| crystal | space group | case | functional | E_vac − E_VBM [eV] |
|---|---|---|---|---|
| trigonal Sr3Zn3Al4W2O18(10-10) surface | P321, no. 150 | - | ML-r2SCAN | 6.23 |
| YKO2 | Pa-3 | (201) surface | ML-r2SCAN | 3.36 |
| monoclinic bismuthyl fluoride (BiOF) | C2/m, no. 12 | (100)-oriented surface | ML-r2SCAN+rVV10 | 6.63 |
| NaAgO | I4/mmm | (110) surface | ML-r2SCAN | 4.14 |
| orthorhombic K14Rb2Ag8As7P(001) surface | Cmme, no. 67 | - | ML-r2SCAN+rVV10 | 2.25 |
| orthorhombic CsMgZn3As2P(100) surface | Pmm2, no. 25 | - | ML-r2SCAN | 3.56 |
| triclinic Ge3Sc8SnSe16(100) surface | P-1, no. 2 | - | ML-r2SCAN+rVV10 | 5.16 |
| monoclinic HfSb2O5(110) surface | C2/c, no. 15 | - | ML-r2SCAN+rVV10 | 5.92 |